Surrogate-model predictions

Calculations on a pair made of Fe at the Si position and Hf at the Si position in alpha-quartz O2Si with ML-HSE06 hybrid DFT yield a binding energy of the complex (positive = bound) for (Fe_Si–Hf_Si)^{1+} formed from Fe_Si^{1+} + Hf_Si^{0} of 0.31 eV.

With estimated HSE06 hybrid DFT, we obtain for a pair made of a Ga-on-O antisite defect and I at the O position in monoclinic Ga2O3 a binding energy of the complex (positive = bound) for Fermi energy at the conduction band edge of 0.95 eV.

With ML-estimated r2SCAN meta-GGA, we obtain for Pd interstitial migration in monoclinic HfO2 [P21/c] (q=0) a migration barrier of 2.34 eV.

With estimated HSE06 hybrid DFT, we obtain for a pair made of P at the As position and S at the As position in AsGa a binding energy of the complex (positive = bound) for Fermi energy at mid-gap of -0.01 eV.

Calculations on migration of the S_Si–V_Si pair in C54 Si2Ti [Fddd] with ML-predicted r2SCAN meta-GGA yield a migration barrier of 0.96 eV.

Calculations on a pair made of Ti at the Ga position and interstitial Be in GaP with ML-HSE06 hybrid DFT (remark: shallow levels aren't counted) yield a (1-/0) CTL above the VBM of 1.89 eV.

Calculations on a pair made of Ge at the Si position and P at the Si position in beta-N4Si3 with ML-estimated HSE06 hybrid DFT yield a binding energy of the complex (positive = bound) for Fermi energy at the conduction band edge of -1.52 eV.

Calculations on a pair made of Ca at the Mo position and N at the S position in 2H-MoS2 with ML-HSE06 hybrid DFT yield a binding energy of the complex (positive = bound) for (Ca_Mo–N_S)^{2-} formed from Ca_Mo^{1-} + N_S^{1-} of 0.35 eV.